Surrogate-model predictions

Q: What does ML-estimated r2SCAN+rVV10 give for Rh(100)/Ni3Sn4(001)?
A: The work of separation is 3.78 J/m².

Task: estimate the ML-estimated r2SCAN+rVV10 result for MnAs(10-10)/fcc Co(100).
Answer: work of separation 2.8 J/m²

Task: estimate the ML-estimated r2SCAN+rVV10 result for Pb(100)/RbF(100) (remark: this method failed a lab check: work of separation).
Answer: work of separation 0.23 J/m²

Q: What does ML-estimated r2SCAN+rVV10 give for Fdd2 Y3Ge5(001) on I4/mmm Ba3In2O6(001) (remark: this method failed a lab check: work of separation)?
A: The work of separation is 0.72 J/m².

Task: estimate the ML-estimated r2SCAN+rVV10 result for RbPrSe2(0001)/AlTaO4(001).
Answer: work of separation 0.39 J/m²

Q: What does ML-estimated r2SCAN+rVV10 give for Fm-3m Cu(100) on I41md TaP(001)?
A: The work of separation is 4.11 J/m².

Q: What does ML-estimated r2SCAN+rVV10 give for Rb2CaH4(001)/Bi2Te3(0001)?
A: The work of separation is 0.17 J/m².

Q: What does ML-estimated r2SCAN+rVV10 give for P4/mmm Ba2Nb5O9(001) on Cmcm DyCl3(001) (remark: this method failed a lab check: work of separation)?
A: The work of separation is 0.94 J/m².

Task: estimate the ML-estimated r2SCAN+rVV10 result for Ti2GaN(0001)/AlSb(111)B (remark: this method failed a lab check: work of separation).
Answer: work of separation 3.38 J/m²

Q: What does ML-estimated r2SCAN+rVV10 give for Re(0001)/monoclinic HfO2(10-1) (remark: this method failed a lab check: work of separation)?
A: The work of separation is 1.77 J/m².

Task: estimate the ML-estimated r2SCAN+rVV10 result for I4/m Hf5Te4(110) on P42/mnm TaO2(101).
Answer: work of separation 1.24 J/m²

Q: What does ML-estimated r2SCAN+rVV10 give for a film of Co(0001) on TiSi2(010) (C54 structure) (remark: this method has passed no lab check, and failed one on pairs that react)?
A: The work of separation is 3.82 J/m².

Q: What does ML-estimated r2SCAN+rVV10 give for Cu3Sn(100)/Sn(110)?
A: The work of separation is 1.49 J/m².

Q: What does ML-estimated r2SCAN+rVV10 give for YSi(111)/CdUO4(010) (remark: this method failed a lab check: work of separation)?
A: The work of separation is 1.86 J/m².

Task: estimate the ML-estimated r2SCAN+rVV10 result for ScPt(111)/Mg2Sn(111) (remark: this method failed a lab check: work of separation).
Answer: work of separation 2.24 J/m²

Q: What does ML-estimated r2SCAN+rVV10 give for Cu3AsS4(010)/tetragonal HfO2(101)?
A: The work of separation is 0.8 J/m².

Task: estimate the ML-estimated r2SCAN+rVV10 result for ZnCl2(100)/CaWO4(101).
Answer: work of separation 0.74 J/m²

Q: What does ML-estimated r2SCAN+rVV10 give for FeNi3(110)/GaAs(110) (remark: this method failed a lab check: work of separation)?
A: The work of separation is 2.44 J/m².

Q: What does ML-estimated r2SCAN+rVV10 give for Pm-3m TiTc(110) on P63/mmc Mg(10-11)?
A: The work of separation is 2.53 J/m².

Q: What does ML-estimated r2SCAN+rVV10 give for Pt5Se4(001)/TaP(103)?
A: The work of separation is 1.18 J/m².

Q: What does ML-estimated r2SCAN+rVV10 give for P-3m1 CaI2(0001) on Fm-3m BaO(100)?
A: The work of separation is 0.21 J/m².

Task: estimate the ML-estimated r2SCAN+rVV10 result for TaB2(10-11)/BaAg2(112).
Answer: work of separation 1.72 J/m²

Task: estimate the ML-estimated r2SCAN+rVV10 result for I-43d Y2C3(100) on Pnnm OsP2(101) (remark: this method failed a lab check: work of separation).
Answer: work of separation 2.64 J/m²

Task: estimate the ML-estimated r2SCAN+rVV10 result for CoPt(001)/NbSb2(001).
Answer: work of separation 4.32 J/m²